Machine-learning estimates for possibly hypothetical materials (not simulated directly):

Q: What does ML-DFT (r2SCAN) give for the (201̄) surface plane of Ba₃LaY₆Sn₁₈Ir₁₆ (P2₁/c, No. 14)?
A: The work function is 3.69 eV.